Estimated by a model fitted to DFT

{"formula": "NiSi", "sg": "Pnma", "case": "Be migration by the vacancy mechanism, orthorhombic, on Ni's site, paired with a vacancy of Ni", "xc": "ML-r2SCAN meta-GGA", "migration barrier [eV]": 2.12}
{"formula": "zinc-blende ZnSe", "sg": "F4̄3m, No. 216", "case": "Sᵢ migration, charge state +1", "xc": "ML-estimated r2SCAN meta-GGA", "migration barrier [eV]": 0.66}
{"formula": "fluorite-type NiSi₂", "sg": "Fm3̄m, No. 225", "case": "vacancy-assisted diffusion of substitutional Cu on Si sites", "xc": "estimated r2SCAN meta-GGA", "migration barrier [eV]": 1.67}
{"formula": "bcc W", "sg": "Im3̄m, No. 229", "case": "vacancy-assisted diffusion of substitutional Y on W sites", "xc": "ML-estimated r2SCAN meta-GGA", "migration barrier [eV]": 2.09}
{"formula": "zircon-type HfSiO₄", "sg": "I4₁/amd, No. 141", "case": "vacancy-assisted diffusion of substitutional As on O sites, charge state -1", "xc": "surrogate r2SCAN meta-GGA", "migration barrier [eV]": 3.98}
{"formula": "bixbyite In₂O₃", "sg": "Ia3̄, No. 206", "case": "Pdᵢ migration, charge state 0", "xc": "surrogate r2SCAN meta-GGA", "migration barrier [eV]": 0.76}
{"formula": "rock-salt TiN", "sg": "Fm3̄m, No. 225", "case": "vacancy-assisted diffusion of substitutional Si on N sites", "xc": "surrogate r2SCAN meta-GGA", "migration barrier [eV]": 4.03}
{"formula": "4H-SiC", "sg": "P6₃mc, No. 186", "case": "vacancy-assisted diffusion of substitutional Re on C sites, charge state +1", "xc": "ML-predicted r2SCAN meta-GGA", "migration barrier [eV]": 5.21}
{"formula": "hexagonal La₂O₃", "sg": "P3̄m1, No. 164", "case": "vacancy-assisted diffusion of substitutional Li on La sites, charge state -5", "xc": "surrogate r2SCAN meta-GGA", "migration barrier [eV]": 1.28}
{"formula": "rutile TiO₂", "sg": "P4₂/mnm, No. 136", "case": "Coᵢ migration, charge state +2", "xc": "ML-predicted r2SCAN meta-GGA", "migration barrier [eV]": 0.91}
{"formula": "bulk 2H-WSe₂", "sg": "P6₃/mmc, No. 194", "case": "Asᵢ migration, charge state -1", "xc": "ML-HSE06 hybrid DFT", "migration barrier [eV]": 1.13}
{"formula": "β-Ga₂O₃", "sg": "C2/m, No. 12", "case": "Crᵢ migration, charge state +2", "xc": "surrogate r2SCAN meta-GGA", "migration barrier [eV]": 0.66}
{"formula": "bixbyite Y₂O₃", "sg": "Ia3̄, No. 206", "case": "Biᵢ migration, charge state +1", "xc": "ML-HSE06 hybrid DFT", "migration barrier [eV]": 1.19}
{"formula": "bixbyite Sc₂O₃", "sg": "Ia3̄, No. 206", "case": "vacancy-assisted diffusion of substitutional F on O sites, charge state +1", "xc": "estimated r2SCAN meta-GGA", "migration barrier [eV]": 2.22}
{"formula": "θ-Al₂O₃", "sg": "C2/m, No. 12", "case": "Cuᵢ migration, charge state 0", "xc": "ML-estimated r2SCAN meta-GGA", "migration barrier [eV]": 0.17}
{"formula": "zinc-blende ZnTe", "sg": "F4̄3m, No. 216", "case": "Sᵢ migration, charge state -2", "xc": "ML-predicted HSE06 hybrid DFT", "migration barrier [eV]": 1.33}
{"formula": "diamond-cubic C", "sg": "Fd3̄m, No. 227", "case": "Niᵢ migration, charge state +2", "xc": "estimated r2SCAN meta-GGA", "migration barrier [eV]": 0.93}
{"formula": "rutile GeO₂", "sg": "P4₂/mnm, No. 136", "case": "Feᵢ migration, charge state +1", "xc": "ML-estimated r2SCAN meta-GGA", "migration barrier [eV]": 0.34}
{"formula": "α-quartz SiO₂", "sg": "P3₂21, No. 154", "case": "Zrᵢ migration, charge state +4", "xc": "ML-estimated r2SCAN meta-GGA", "migration barrier [eV]": 1.05}
{"formula": "diamond-cubic Ge", "sg": "Fd3̄m, No. 227", "case": "Kᵢ migration, charge state +1", "xc": "ML-r2SCAN meta-GGA", "migration barrier [eV]": 1.33}
{"formula": "zinc-blende GaAs", "sg": "F4̄3m, No. 216", "case": "vacancy-assisted diffusion of substitutional F on As sites, charge state +1", "xc": "surrogate r2SCAN meta-GGA", "migration barrier [eV]": 2.45}
{"formula": "zinc-blende BAs", "sg": "F4̄3m, No. 216", "case": "vacancy-assisted diffusion of substitutional La on B sites, charge state +3", "xc": "ML-HSE06 hybrid DFT", "migration barrier [eV]": 4.11}
{"formula": "zircon-type ZrSiO₄", "sg": "I4₁/amd, No. 141", "case": "Sbᵢ migration, charge state +3", "xc": "ML-estimated r2SCAN meta-GGA", "migration barrier [eV]": 1.63}
{"formula": "LiTaO3", "sg": "R3c", "case": "Pt migration by the interstitial mechanism, rhombohedral, charge +2", "xc": "ML-estimated HSE06 hybrid DFT", "migration barrier [eV]": 2.22}
{"formula": "polar orthorhombic HfO₂", "sg": "Pca2₁, No. 29", "case": "vacancy-assisted diffusion of substitutional Ba on Hf sites, charge state -6", "xc": "surrogate HSE06 hybrid DFT", "migration barrier [eV]": 2.98}
{"formula": "zinc-blende GaP", "sg": "F4̄3m, No. 216", "case": "Ruᵢ migration, charge state +2", "xc": "surrogate r2SCAN meta-GGA", "migration barrier [eV]": 1.28}
{"formula": "rutile SnO₂", "sg": "P4₂/mnm, No. 136", "case": "Mnᵢ migration, charge state +1", "xc": "ML-predicted HSE06 hybrid DFT", "migration barrier [eV]": 0.46}
{"formula": "YOF", "sg": "R-3m", "case": "Sr migration by the vacancy mechanism, rhombohedral, on Y's site, paired with a vacancy of Y, charge -4", "xc": "ML-r2SCAN meta-GGA", "migration barrier [eV]": 3.01}
{"formula": "zinc-blende BN", "sg": "F4̄3m, No. 216", "case": "Caᵢ migration, charge state +2", "xc": "surrogate HSE06 hybrid DFT", "migration barrier [eV]": 1.8}
{"formula": "garnet Y₃Al₅O₁₂", "sg": "Ia3̄d, No. 230", "case": "Ruᵢ migration, charge state +3", "xc": "ML-predicted r2SCAN meta-GGA", "migration barrier [eV]": 1.3}
{"formula": "wurtzite AlN", "sg": "P6₃mc, No. 186", "case": "Tiᵢ migration, charge state +3", "xc": "estimated r2SCAN meta-GGA", "migration barrier [eV]": 2.13}
{"formula": "ZnO", "sg": "P63mc", "case": "S migration by the interstitial mechanism, wurtzite, charge +4", "xc": "estimated r2SCAN meta-GGA", "migration barrier [eV]": 1.63}